Surrogate-model predictions

wurtzite GaN, Hf$_\text{Ga}$-Ge$_\text{Ga}$ associate | ML-DFT-HSE06 | binding energy (positive if they attract) (Ge_Ga(+1) + Hf_Ga(+1) → Ge_Ga–Hf_Ga(+2)) -0.44 eV
monoclinic HfO2 (P21/c), interstitial Cu next to interstitial Cu | surrogate DFT-HSE06 | binding energy (positive if they attract) (Cu_i(-1) + Cu_i(-1) → Cu_i–Cu_i(-2)) 0.46 eV
low quartz (SiO$_{2}$), V$_\text{Si}$-Sn$_\text{Si}$ associate | ML-estimated DFT-HSE06 | binding energy (positive if they attract) (between neutral defects) 1.53 eV
w-AlN, O$_\text{i}$-Ta$_\text{Al}$ associate | ML-predicted DFT-HSE06 | binding energy (positive if they attract) (Ta_Al(0) + O_i(-2) → Ta_Al–O_i(-2)) 1.02 eV
4H-SiC, Nb$_\text{C}$-Al$_\text{C}$ associate | estimated DFT-HSE06 | binding energy (positive if they attract) (Al_C(-1) + Nb_C(+1) → Al_C–Nb_C(0)) 0.72 eV
monoclinic ZrO$_{2}$ (P2$_{1}$/c), Ti$_\text{Zr}$-Ti$_\text{Zr}$ associate | surrogate DFT-HSE06 | binding energy (positive if they attract) (Fermi level at the host's own trapped hole's level) -0.08 eV
cubic In$_{2}$O$_{3}$, O$_\text{i}$-Re$_\text{In}$ associate | ML-predicted DFT-HSE06 (remark: shallow levels aren't counted) | transition level below conduction band (+2/+1) 0.82 eV
cubic diamond (C), Pt$_\text{C}$-Ge$_\text{C}$ associate | ML-estimated DFT-HSE06 (remark: shallow levels aren't counted) | transition level below conduction band (+2/+1) 4.81 eV
ceria (CeO$_{2}$) (Fm-3m), Co$_\text{i}$-Ti$_\text{Ce}$ associate | ML-estimated DFT-HSE06 | binding energy (positive if they attract) (Ti_Ce(0) + Co_i(+3) → Ti_Ce–Co_i(+3)) 1.06 eV
wurtzite ZnO (P63mc), Zr on Zn's site next to interstitial F | ML-DFT-HSE06 | binding energy (positive if they attract) (Fermi level at the valence band's top) 0.38 eV
zinc-blende GaAs, Cl$_\text{i}$-Ga$_\text{As}$ associate | ML-DFT-HSE06 | binding energy (positive if they attract) (Fermi level at mid-gap) 1.45 eV
θ-Al$_{2}$O$_{3}$ (C2/m), diffusion of interstitial fluorine, q = +1 | estimated DFT-r2SCAN | migration barrier 1.29 eV
ordered Hf$_{0.5}$Zr$_{0.5}$O$_{2}$ (Pc), In$_\text{Hf}$-Ca$_\text{Hf}$ associate, chemically ordered alloy | ML-estimated DFT-HSE06 | binding energy (positive if they attract) (Fermi level at mid-gap) -0.27 eV
zinc-blende AlAs (F-43m), diffusion of interstitial oxygen, q = 0 | surrogate DFT-r2SCAN | migration barrier 2.11 eV
α-quartz GeO$_{2}$ (P3$_{1}$21), Sn$_\text{Ge}$-Fe$_\text{Ge}$ associate | ML-predicted DFT-HSE06 (remark: shallow levels aren't counted) | transition level above valence band (+2/+1) 0.13 eV
MgO (Fm-3m), Sr$_\text{Mg}$-C$_\text{Mg}$ associate | ML-DFT-HSE06 | binding energy (positive if they attract) (Fermi level at the valence band's top) 0.45 eV